formula  functional  remark  work of separation [J m-2]
R-3m B(01-12) on Fm-3m Ir2P(110)  ML-r2SCAN+rVV10  this method failed a lab check  3.85
Ta2B (101) [I4/mcm]/CdSe (10-10) [P6_3mc] stack  ML-r2SCAN+rVV10  this method failed a lab check  2.06
SrHfO3 (010) [Pnma]/Pd3Sn (100) [Pm-3m] stack  ML-r2SCAN+rVV10  this method failed a lab check  1.76
Ag (110) [Fm-3m]/NdHg (110) [Pm-3m] stack  ML-r2SCAN+rVV10  this method failed a lab check  2.08